Approximate values from a learned model (not simulated directly).

We ran ML-DFT (r2SCAN) on Lu/C site exchange in monoclinic Lu$_2$C$_2$O$_7$ [No. 12] (charge: 0) and found that its antisite pair formation energy (nearby sites) is 5.13 eV.
When cubic ZnS (110) covered by cubic LaZn (110) is calculated with ML-r²SCAN+rVV10 (remark: this method failed a lab check), the work of separation per unit area is 1.69 J/m².
When a (10-1)-oriented surface of monoclinic AcCeRb$_2$Te$_4$ [No. 10] is calculated with ML-r²SCAN+rVV10, the VBM depth below vacuum is 3.92 eV.
When trigonal Cd$_2$Mn$_{10}$Mg$_3$K$_{15}$Cl$_{45}$ [No. 164] is calculated with ML-hybrid DFT (HSE06), the estimated band gap is 4.58 eV.
When monolayer SnSe on Sn(100) is calculated with ML-r²SCAN+rVV10, the energy per unit area to separate the interface into unrelaxed slabs is 0.55 J/m².
When cubic Mo$_4$Cu$_3$BaO$_{12}$ [No. 204] is calculated with ML-r²SCAN+U, the bulk modulus B$_0$ is 222 GPa.
We ran ML-r²SCAN with HSE06 band edges on a vacancy on the Ba sublattice (V$_{Ba}$) in monoclinic BaMnS$_2$O$_8$ [No. 12] (remark: further charges may be stable) and found that its (1+/0) thermodynamic transition level above the valence band edge is 0.58 eV.
We ran ML-r²SCAN+rVV10 on La2CuC8N12 [I4/mmm] and found that its bulk modulus B$_0$ is 45.9 GPa.
When HfO$_2$-SiO$_2$-Ta$_2$O$_5$ glass (molar ratio 90.3:7.2:2.6) is calculated with ML-r²SCAN+rVV10 (remark: a learned potential made the glass), the E is 142 GPa.
We ran ML-r²SCAN+rVV10 on hexagonal Re (0001) covered by tetragonal NbP (103) (remark: this method failed a lab check) and found that its work of separation per unit area is 3.96 J/m².
We ran ML-DFT (r2SCAN) on a (100)-oriented surface of orthorhombic InSb$_2$ [No. 33] and found that its VBM depth below vacuum is 4.67 eV.
We ran ML-r²SCAN+rVV10 with HSE06 band edges on Fm-3m Pt(111) on Cmcm MgTi2O5(001) (remark: this method failed a lab check) and found that its E$_c$ − E$_F$ at the interface is 1.81 eV.